These calculated values have been blurred a little, so none is exact.

Within approximate HSE06 + spin-orbit coupling, the valence band step from the second layer to the first layer for the AlAs/In$_{0.3125}$Al$_{0.6875}$As$_{0.6875}$P$_{0.3125}$ heterojunction, coherently strained to (001)-oriented GaAs comes to -0.19 eV.
At the approximate HSE06 + spin-orbit coupling level, the valence band step from the second layer to the first layer for In0.25Al0.4375Ga0.3125Sb/In0.3125Al0.6875Sb on GaSb(001) is 0.17 eV.
The value we adopt for the approximate dielectric-dependent hybrid + spin-orbit coupling valence band step from the second layer to the first layer of Y0.5Bi0.5ScO3/Sr0.5Ca0.5Zr0.5Ti0.5O3 on Sr0.5Ca0.5Zr0.5Ti0.5O3(001) is 1.26 eV.
As for the GaN/InGaN (In content 12.5%) heterojunction, coherently strained to (0001)-oriented In$_{0.125}$Ga$_{0.875}$N (remark: this method failed a lab check: barrier for holes), the valence band step from the second layer to the first layer with approximate HSE06 + spin-orbit coupling comes out at 0.04 eV.
